Learned estimates of DFT results (not simulated directly)

Rb3Zr3Al2Ag3Te9S3 (No. 12) by ML-r2SCAN -> heat of formation -1.0 eV per atom
SiRhGe2 (No. 44) by ML-r2SCAN -> heat of formation -0.2 eV per atom
CuAsTeSe (No. 62) by ML-r2SCAN+rVV10 -> heat of formation -0.1 eV per atom
W32SeS63 (No. 156) by ML-r2SCAN+rVV10 -> heat of formation -0.9 eV per atom
Ag2KZrSeClF4 (I-4) by ML-r2SCAN -> heat of formation -2.4 eV per atom
Sr2Ti18Zn15Ga6Ir4 (No. 2) by ML-r2SCAN -> heat of formation -0.4 eV per atom
Ba4Sr4S (barium strontium sulfide) (No. 9) by ML-r2SCAN -> heat of formation -0.5 eV per atom
Li2Cu2Si8O19 (No. 11) by ML-r2SCAN -> heat of formation -2.7 eV per atom
Ba9Mg2Te6 (barium magnesium telluride) (No. 36) by ML-r2SCAN+rVV10 -> heat of formation -1.4 eV per atom
RbTl(SH)2 (I4/m) by ML-r2SCAN -> heat of formation -0.6 eV per atom
Cu3CoS4 (copper cobalt sulfide) (No. 121) by ML-r2SCAN -> heat of formation -0.3 eV per atom
Ca6Mg2ThO8Cl8 (No. 139) by ML-HSE06+D3 -> heat of formation -2.8 eV per atom
K-Tl compound K8Tl11 (No. 167) by ML-r2SCAN -> heat of formation -0.2 eV per atom
Co4RhAl5 (P4/mmm) by ML-r2SCAN -> heat of formation -0.7 eV per atom
Mg3Au2Fe (P-3m1) by ML-r2SCAN -> heat of formation -0.3 eV per atom
MoLiVO6 (P42nm) by ML-r2SCAN+U -> heat of formation -2.2 eV per atom